However they are worded, all statements below give machine-learned estimates of the named method's results, not calculations or measurements. Some random noise has been added.

Property: pair dissociation energy (energy needed to split the neutral pair into isolated neutral defects); system: a complex of the Na_i defect and substitutional B at nearest-neighbour separation in Ge (Fd-3m); estimated HSE06 value: 0.9 eV.
If you need the stepwise interstitial binding energy for the In2V cluster in germanium after capturing an extra Mo atom between lattice sites (remark: all defects neutral), estimated HSE06 gives 1.7 eV.
The predicted defect-pair binding energy (all species neutral, positive for attraction) for SiGe, ordered as zinc blende (the real alloy is random) with the Si vacancy sitting right next to Sr on the Ge sublattice, using estimated HSE06, is 3.2 eV.
The estimated HSE06 prediction for the binding energy of the added interstitial of silicon containing interstitial F attached to the Bi2V complex (remark: all defects neutral) is 2.59 eV.
The short answer is that the estimated HSE06 binding energy for the nearest-neighbour configuration of the Zn interstitial and the Hf_Si substitutional defect in SiGe (remark: all defects neutral) is about 2.5 eV.
Method: estimated HSE06; property: binding energy (energy released when two neutral defects form a neutral pair); structure: Mg occupying one Ge site and the Nb_Ge substitutional defect on neighbouring sites in Ge (Fd-3m); value: about 2.2 eV.
For the neutral-interstitial binding energy of one Ta atom in an interstitial position held at a cluster of three Ge substituted next to a vacancy in silicon, estimated HSE06 yields 3.2 eV.
Estimated HSE06 predicts the defect-pair binding energy for a vacant Si site with F occupying one Ge site as its nearest neighbour in SiGe (remark: all defects neutral) to be 2.0 eV.
The estimated HSE06 data give the pairwise binding energy for a defect pair in SiGe, ordered as zinc blende (the real alloy is random) with the Nb interstitial next to substitutional Mg on the Si site (remark: all defects neutral) as 1.7 eV.
The overall binding energy obtained with estimated HSE06 for a monovacancy with three As and one Sb substituted in its first shell in silicon (remark: all defects neutral) is 6.9 eV.
The table lists the estimated HSE06 complex binding energy (sum of the two neutral formation energies minus that of the neutral pair) for the Ag interstitial and Cr at a site normally held by Ge in adjacent positions in the SiGe, ordered as zinc blende (the real alloy is random) lattice as 2.14 eV.
In the case of germanium containing Mn at an interstitial site attached to a cluster of one Se substituted next to a vacancy, the attachment energy (one extra neutral interstitial joining a neutral cluster, positive if bound) from estimated HSE06 is about 3.4 eV.
Estimated HSE06 predicts the capture energy (drop in energy on adding one neutral interstitial to the neutral cluster) for an extra vanadium atom between lattice sites attached to a vacancy decorated with one C on adjacent substitutional sites in Si (Fd-3m) to be 4.2 eV.
